Learned estimates of DFT results for known or invented materials (not simulated directly)

We ran an ML model of a learned potential on amorphous Si81La19 oxide and found that its mass density ρm is 2.98 g/cm^3.

We ran an ML model of a learned potential on glassy Al–Si–La–O (19.5 at.% Al, 16.2 at.% Si, 1.1 at.% La and 63.2 at.% O) and found that its mass density ρm is 2.67 g/cm^3.

When amorphous Si53Al33Sc14 oxynitride with 38% N is calculated with an ML model of a learned potential, the mass density ρm is 2.92 g/cm^3.

When amorphous Si73Ta17Sr10 oxynitride with 34% N is calculated with an ML model of a learned potential, the mass density ρm is 3.81 g/cm^3.

We ran an ML model of a learned potential on glassy GeAsTe (atomic ratio Ge:As:Te = 19:37:44) and found that its mass density ρm is 5.11 g/cm^3.

When glassy AsSbTeSe (atomic ratio As:Sb:Te:Se = 11:10:17:62) is calculated with an ML model of a learned potential, the mass density ρm is 4.80 g/cm^3.

We ran an ML model of a learned potential on amorphous As22Ge19Si8Te51 and found that its mass density ρm is 4.98 g/cm^3.

When glassy Ge–Ti–Ta–O–N (27.9 at.% Ge, 3.7 at.% Ti, 2 at.% Ta, 62.4 at.% O and 4 at.% N) is calculated with an ML model of a learned potential, the mass density ρm is 3.62 g/cm^3.